Neural-network predictions for known or invented materials.

We ran ML-DFT (r2SCAN) on orthorhombic Cu3 Sn1 [Cmcm, No. 63] (remark: without LO-TO splitting) and found that its highest-frequency Γ mode without LO–TO splitting is 222 cm⁻¹. When triclinic Be3 K12 P2 Sb6 Zn3 [P1, No. 1] is calculated with ML-r²SCAN+rVV10 (remark: without LO-TO splitting), the highest-frequency Γ mode without LO–TO splitting is 791 cm⁻¹. We ran ML-r²SCAN+rVV10 on TlYS2 [R-3m] (remark: without LO-TO splitting) and found that its highest-frequency Γ mode without LO–TO splitting is 281 cm⁻¹. We ran ML-DFT (r2SCAN) on hexagonal Al1 Lu1 O3 [P63cm, No. 185] (remark: without LO-TO splitting) and found that its highest-frequency Γ mode without LO–TO splitting is 799 cm⁻¹.